Neural-network predictions (not simulated directly)

According to ML-r²SCAN+U, trigonal Mn$_2$CaBa$_4$O$_9$ (P321) (remark: without LO-TO splitting) has a highest optical phonon frequency at Γ of 654 cm^-1.
At the ML-DFT-r2SCAN level, Sr(OH)F (P63mc) (remark: without LO-TO splitting) shows a highest optical phonon frequency at Γ of 3693 cm^-1.
According to ML-DFT-r2SCAN, orthorhombic SnAg$_2$CS$_4$ (Pmn2$_1$) (remark: without LO-TO splitting) has a highest optical phonon frequency at Γ of 930 cm^-1.
At the ML-DFT-r2SCAN level, MgNb2O6 (R3) (remark: without LO-TO splitting) shows a highest optical phonon frequency at Γ of 879 cm^-1.
At the ML-r²SCAN+U level, cubic Mn$_2$HgBaO$_6$ (Fm-3m) (remark: without LO-TO splitting) shows a highest optical phonon frequency at Γ of 654 cm^-1.
At the ML-DFT-r2SCAN level, monoclinic ScK$_3$S$_3$ (C2/m) (remark: without LO-TO splitting) shows a highest optical phonon frequency at Γ of 384 cm^-1.
At the ML-r²SCAN+rVV10 level, orthorhombic Ga$_4$Sr$_5$Se$_{10}$ (Fmm2) (remark: without LO-TO splitting) shows a highest optical phonon frequency at Γ of 297 cm^-1.
According to ML-r²SCANh, CaTe (I4/mmm) (remark: without LO-TO splitting) has a highest optical phonon frequency at Γ of 165 cm^-1.